Surrogate-model predictions

According to surrogate r²SCAN+rVV10, the cubic RhSi(100)/hexagonal TaGe2(10-10) interface has a work of interfacial separation of 2.7 J/m^2.
According to surrogate r²SCAN+rVV10, Fm-3m HgPo(100) on P42/mnm NiF2(100) (remark: this method failed a lab check: work of separation) has a work of interfacial separation of 0.5 J/m^2.
At the surrogate r²SCAN+rVV10 level, the orthorhombic PdGe(101)/orthorhombic Ag2BaSnSe4(010) interface (remark: this method failed a lab check: work of separation) shows a work of interfacial separation of 0.92 J/m^2.
According to surrogate r²SCAN+rVV10, the orthorhombic ZnGeN2(010)/orthorhombic MgGeN2(010) interface has a work of interfacial separation of 3.86 J/m^2.
According to surrogate r²SCAN+rVV10, the hexagonal AuSn(0001)/hexagonal Si3N4(10-10) interface (remark: this method failed a lab check: work of separation) has a work of interfacial separation of 1.81 J/m^2.
At the surrogate r²SCAN+rVV10 level, the rhombohedral NaYS2(10-14)/cubic CsPbF3(110) interface shows a work of interfacial separation of 0.77 J/m^2.
According to surrogate r²SCAN+rVV10, the orthorhombic V6Si5(010)/cubic KI(100) interface (remark: this method failed a lab check: work of separation) has a work of interfacial separation of 0.47 J/m^2.
At the surrogate r²SCAN+rVV10 level, Pm-3m TiRu(110) on Fm-3m Mg2Sn(110) (remark: this method failed a lab check: work of separation) shows a work of interfacial separation of 2.42 J/m^2.